Surrogate-model predictions

compound & symmetry & case & method & remark & result \\
\hline
diamond (C) & - & V_C-K_i complex & ML-HSE06 & shallow levels aren't counted & +1/0 level relative to the VBM 0.91 eV \\
wurtzite GaN & - & Cl_N-Sn_Ga complex & ML-predicted HSE06 & shallow levels aren't counted & +3/+1 level relative to the VBM 2.13 eV \\
3C-SiC & - & S substituting for C next to substitutional Sn on the C site & estimated HSE06 & shallow levels aren't counted & thermodynamic charge transition level (+2/+1) from the valence band 2.21 eV \\
fluorite CeO2 & - & F on O's site next to Ti on Ce's site & ML-HSE06 & shallow levels aren't counted & E(+2/+1) − E_VBM 0.62 eV \\
SiGe, ordered as zinc blende (the real alloy is random) & - & F on Ge's site next to interstitial Li & ML-predicted HSE06 & shallow levels aren't counted & ε(-1/-2) above the valence band maximum 1.09 eV \\
monoclinic ZrO2 & - & nearest-neighbour pair of the Zn-on-Zr substitution and the Cu_Zr substitutional defect & ML-HSE06 & shallow levels aren't counted & ε(+2/+1) referenced to the valence band edge 0.25 eV \\
bulk 2H-MoS2 & - & single Re atom replacing Mo paired with the Zn_Mo substitutional defect at nearest-neighbour distance & ML-predicted HSE06 & shallow levels aren't counted & transition level above valence band (0/-1) 0.25 eV \\
hafnon, HfSiO4 & - & 1NN complex of a single N atom replacing O with substitutional Mg on the Si site & ML-predicted HSE06 & shallow levels aren't counted & thermodynamic 0/-1 level above the valence band 2.36 eV \\
HfZrO4 & Pc & Ge on Hf's site next to a vacancy of Zr, an ordered alloy & ML-estimated HSE06 & shallow levels aren't counted & -4/-6 level, VBM-referenced 4.91 eV \\
wurtzite BeO & P63mc & As on the O sublattice next to an interstitial Cr atom & estimated HSE06 & shallow levels aren't counted & thermodynamic charge transition level (+4/+3) from the valence band 0.55 eV \\
zinc-blende AlAs & F-43m & 1NN complex of substitutional Na on the Al site with one Fe atom in an interstitial position & estimated HSE06 & shallow levels aren't counted & transition level above valence band (+1/0) 0.12 eV \\
zinc-blende InP & F-43m & As on In's site next to Na on In's site & ML-predicted HSE06 & shallow levels aren't counted & transition level above valence band (0/-1) 1.15 eV \\
β-Ga2O3 & C2/m & vacancy of Ga next to interstitial N & surrogate HSE06 & shallow levels aren't counted & thermodynamic -1/-2 level above the valence band 2.7 eV \\
α-Al2O3 & R-3c & one Si atom in place of a host O atom as a nearest neighbour of Ag substituting for Al & ML-estimated HSE06 & shallow levels aren't counted & -2/-3 ionization level above the VBM 5.33 eV \\
monoclinic HfO2 & - & oxygen atom at an interstitial site beside sodium in place of one hafnium atom & ML-predicted HSE06 & shallow levels aren't counted & ε(+1/0) above the valence band maximum 1.03 eV \\
bixbyite In2O3 & - & C on the O sublattice adjacent to the Cu interstitial & ML-predicted HSE06 & shallow levels aren't counted & +7/+5 charge-state transition energy above the VBM 0.83 eV \\
zinc-blende GaAs & - & Cl interstitial and an extra Na atom between lattice sites side by side & ML-HSE06 & shallow levels aren't counted & energy of the +2/0 transition above the valence band top 0.42 eV \\
InGaZnO4 & P2/m & one In atom in place of a host O atom as a nearest neighbour of substitutional S on the O site, an ordered alloy & estimated HSE06 & shallow levels aren't counted & E(+7/+5) − E_VBM 0.19 eV \\
cubic Y2O3 & - & complex of a C_Y substitution and substitutional N on the O sublattice & ML-HSE06 & shallow levels aren't counted & +3/+2 thermodynamic level (from VBM) 1.97 eV \\
BN & F-43m & substitutional Re on the B site in the first coordination shell of the Be_i defect & ML-estimated HSE06 & shallow levels aren't counted & ε(+2/+1) above the valence band maximum 2.92 eV \\
tetragonal SrTiO3 & I4/mcm & interstitial Cr adjacent to a single Cu interstitial & surrogate HSE06 & shallow levels aren't counted & transition level for +5/+4 relative to the VBM 1.39 eV \\
Si-I & - & P_Si-Fe_i pair & ML-HSE06 & shallow levels aren't counted & position of the +2/+1 level above the VBM 0.28 eV \\
ZrSiO4 & I41/amd & nearest-neighbour configuration of W occupying one Si site and the Cr interstitial & surrogate HSE06 & shallow levels aren't counted & +3/+2 thermodynamic level (from VBM) 2.68 eV \\
β-Si3N4 & - & substitutional Zn on the Si site next to O occupying one N site & ML-estimated HSE06 & shallow levels aren't counted & transition level for -1/-3 relative to the VBM 5.46 eV \\
cubic Sc2O3 & Ia-3 & Al occupying one Sc site paired with the Mn_Sc substitutional defect at nearest-neighbour distance & surrogate HSE06 & shallow levels aren't counted & +3/+2 thermodynamic level (from VBM) 0.01 eV \\
rhombohedral LaAlO3 & - & nearest-neighbour pair of Ni substituting for Al and W substituting for La & ML-estimated HSE06 & shallow levels aren't counted & +1/0 level relative to the VBM 3.2 eV \\
CuAu-type InGaAs2 & - & Mg on Ga's site next to Na on Ga's site, an ordered alloy & ML-predicted HSE06 & shallow levels aren't counted & E(0/-1) − E_VBM 0.13 eV \\